These calculated values have been blurred a little, so none is exact

{"formula": "monoclinic zirconium(IV) oxide", "case": "(Hf_Zr + Hf_Zr) complex", "xc": "approximate HSE06", "binding energy (positive if they attract) (between neutral defects) [eV]": 0.18}